Surrogate-model predictions

a NbGe₂(10-10)/Ta₂N(10-10) stack was studied in estimated r2SCAN+rVV10, where its work of separation equals 3.7 J/m².
F-43m CdS(111)A on R-3m RbErS2(0001) was studied in estimated r2SCAN+rVV10, where its work of separation equals 0.3 J/m².
a Cu(110)/CaMoO₄(101) stack was studied in estimated r2SCAN+rVV10 (remark: this method failed a lab check: work of separation), where its work of separation equals 0.9 J/m².
Within estimated r2SCAN+rVV10, P63/mmc Ti3SiC2(10-12) on P42/mnm MgH2(110) (remark: this method failed a lab check: work of separation) is found to have a work of separation of 1.7 J/m².
P63/mmc NiAs(10-10) on I41/amd WB(001) was studied in estimated r2SCAN+rVV10, where its work of separation equals 2.2 J/m².
a MnPd(001)/CuInSe₂(101) stack was studied in estimated r2SCAN+rVV10 (remark: this method failed a lab check: work of separation), where its work of separation equals 2 J/m².
Within estimated r2SCAN+rVV10, Ibam Ti6Ge5(110) on P63/mmc Hf(10-10) is found to have a work of separation of 4 J/m².
Within estimated r2SCAN+rVV10, the Hf(0001)/scheelite-type SrMoO₄(112) interface (remark: this method failed a lab check: a work of adhesion's change between two substrates) is found to have a work of separation of 2.4 J/m².